Surrogate-model predictions

Calculations on interstitial tantalum diffusion in θ-Al$_{2}$O$_{3}$ (charge state +1) with ML-estimated DFT-r2SCAN yield a migration barrier of 1.07 eV. With estimated DFT-HSE06, we obtain for Ge on Y's site next to interstitial C in cubic Y2O3 (space group Ia-3) a binding energy of the complex for Ge$_{\mathrm{Y}}^{+1}$ + C$_{\mathrm{i}}^{0}$ ⇌ (Ge$_{\mathrm{Y}}$–C$_{\mathrm{i}}$)$^{+1}$ (energy released on pairing) of 1.69 eV. With ML-predicted DFT-HSE06, we obtain for a defect pair of hydrogen at an interstitial site and a scandium-on-silicon substitution in 4H-SiC (space group P6$_{3}$mc) a binding energy of the complex for neutral pair from neutral constituents (energy released on pairing) of 3.55 eV. Calculations on a defect pair of a zirconium-on-hafnium substitution and an iron-on-hafnium substitution in ferroelectric orthorhombic HfO$_{2}$ with ML-estimated DFT-HSE06 yield a binding energy of the complex for neutral pair from neutral constituents (energy released on pairing) of 0.03 eV. Calculations on a defect pair of a cadmium-on-gallium substitution and a beryllium-on-gallium substitution in zinc-blende GaAs with ML-estimated DFT-HSE06 yield a binding energy of the complex for Be$_{\mathrm{Ga}}^{-1}$ + Cd$_{\mathrm{Ga}}^{-1}$ ⇌ (Be$_{\mathrm{Ga}}$–Cd$_{\mathrm{Ga}}$)$^{-2}$ (energy released on pairing) of -0.24 eV. With surrogate DFT-HSE06, we obtain for a defect pair of oxygen at an interstitial site and a sulfur-on-nitrogen substitution in alpha-GaN a binding energy of the complex for S$_{\mathrm{N}}^{+1}$ + O$_{\mathrm{i}}^{-2}$ ⇌ (S$_{\mathrm{N}}$–O$_{\mathrm{i}}$)$^{-1}$ (energy released on pairing) of 1.19 eV. With ML-DFT-HSE06, we obtain for a defect pair of a tantalum-on-zirconium substitution and a niobium-on-zirconium substitution in baddeleyite (ZrO$_{2}$) (remark: shallow levels aren't counted) a (0/−1) acceptor level above the valence band of 4.74 eV. With ML-estimated DFT-HSE06, we obtain for interstitial chromium diffusion in fluorite-type CaF$_{2}$ (charge state 0) a migration barrier of 0.95 eV. With ML-estimated DFT-HSE06, we obtain for a defect pair of a manganese-on-aluminum substitution and a lutetium-on-aluminum substitution in wurtzite AlN (space group P6$_{3}$mc) (remark: shallow levels aren't counted) a (+2/+1) double donor level above the valence band of 0.65 eV. Calculations on Nb on Mo's site next to a vacancy of S in 2H-MoS2 (space group P63/mmc) with surrogate DFT-HSE06 yield a binding energy of the complex for Nb$_{\mathrm{Mo}}^{-1}$ + v$_{\mathrm{S}}^{-1}$ ⇌ (Nb$_{\mathrm{Mo}}$–v$_{\mathrm{S}}$)$^{-2}$ (energy released on pairing) of -0.51 eV. Calculations on a defect pair of nitrogen at an interstitial site and arsenic on a lattice site in α-Ge with estimated DFT-HSE06 yield a binding energy of the complex for As$_{\mathrm{Ge}}^{+1}$ + N$_{\mathrm{i}}^{0}$ ⇌ (As$_{\mathrm{Ge}}$–N$_{\mathrm{i}}$)$^{+1}$ (energy released on pairing) of 0.23 eV. Calculations on a defect pair of interstitial silicon and a boron-on-silicon substitution in alpha-quartz SiO$_{2}$ (space group P3$_{2}$21) with estimated DFT-HSE06 (remark: shallow levels aren't counted) yield a (+2/+1) double donor level below the conduction band of 7.63 eV. Calculations on a defect pair of chlorine at an interstitial site and palladium on a lattice site in c-Si with ML-predicted DFT-HSE06 yield a binding energy of the complex for Fermi energy at the valence band edge (energy released on pairing) of 0.57 eV. Calculations on a defect pair of a titanium-on-zinc substitution and a lithium-on-zinc substitution in InGaZnO$_{4}$ (space group P2/m) (ordered mixed crystal) with estimated DFT-HSE06 yield a binding energy of the complex for Li$_{\mathrm{Zn}}^{-1}$ + Ti$_{\mathrm{Zn}}^{+2}$ ⇌ (Li$_{\mathrm{Zn}}$–Ti$_{\mathrm{Zn}}$)$^{+1}$ (energy released on pairing) of 0.88 eV. Calculations on a defect pair of iron at an interstitial site and a calcium-on-indium substitution in cubic In$_{2}$O$_{3}$ with ML-estimated DFT-HSE06 (remark: shallow levels aren't counted) yield a (+2/+1) double donor level above the valence band of 1.34 eV. With estimated DFT-HSE06, we obtain for a defect pair of beryllium at an interstitial site and a boron-on-zinc substitution in wurtzite ZnO (space group P6$_{3}$mc) (remark: shallow levels aren't counted) a (+3/+1) transition level above the valence band of 2.24 eV. With estimated DFT-HSE06, we obtain for Ag on B's site next to interstitial Be in cubic BAs (space group F-43m) (remark: shallow levels aren't counted) a (0/−1) acceptor level below the conduction band of 1.05 eV. With ML-DFT-HSE06, we obtain for interstitial tin diffusion in zircon-type ZrSiO$_{4}$ (charge state +2) a migration barrier of 0.62 eV. With ML-DFT-HSE06, we obtain for S migration by the vacancy mechanism in Y3Al5O12 (space group Ia-3d) (garnet, on O's site, paired with a vacancy of O, charge 0) a migration barrier of 3.76 eV. With ML-predicted DFT-r2SCAN, we obtain for interstitial oxygen diffusion in diamond-cubic C (charge state +2) a migration barrier of 4.25 eV. With estimated DFT-HSE06, we obtain for P on Zr's site next to Ti on Hf's site in HfZrO4 (space group Pc) (an ordered alloy) (remark: shallow levels aren't counted) a (−4/−5) transition level above the valence band of 5.42 eV. With surrogate DFT-HSE06, we obtain for a defect pair of carbon at an interstitial site and a missing sulfur atom in zinc-blende ZnS (remark: shallow levels aren't counted) a (−1/−2) double acceptor level above the valence band of 2.76 eV. With ML-predicted DFT-HSE06, we obtain for Sn on Ga's site next to interstitial Cu in zinc-blende GaP (space group F-43m) a binding energy of the complex for Sn$_{\mathrm{Ga}}^{+1}$ + Cu$_{\mathrm{i}}^{-1}$ ⇌ (Sn$_{\mathrm{Ga}}$–Cu$_{\mathrm{i}}$)$^{0}$ (energy released on pairing) of 0.63 eV. With estimated DFT-HSE06, we obtain for a defect pair of carbon at an interstitial site and an yttrium-on-titanium substitution in anatase (TiO$_{2}$) a binding energy of the complex for Y$_{\mathrm{Ti}}^{-1}$ + C$_{\mathrm{i}}^{+4}$ ⇌ (Y$_{\mathrm{Ti}}$–C$_{\mathrm{i}}$)$^{+3}$ (energy released on pairing) of 0.49 eV. Calculations on a defect pair of a molybdenum-on-gallium substitution and an indium-on-gallium substitution in monoclinic Ga$_{2}$O$_{3}$ with ML-predicted DFT-HSE06 (remark: shallow levels aren't counted) yield a (+2/+1) double donor level above the valence band of 2.04 eV. With ML-predicted DFT-HSE06, we obtain for Fe on B's site next to Y on B's site in BN (space group F-43m) a binding energy of the complex for neutral pair from neutral constituents (energy released on pairing) of 0.31 eV. Calculations on a defect pair of a silicon-on-lanthanum substitution and a carbon-on-oxygen substitution in hexagonal La$_{2}$O$_{3}$ with surrogate DFT-HSE06 yield a binding energy of the complex for C$_{\mathrm{O}}^{+2}$ + Si$_{\mathrm{La}}^{+1}$ ⇌ (C$_{\mathrm{O}}$–Si$_{\mathrm{La}}$)$^{+3}$ (energy released on pairing) of 1.89 eV.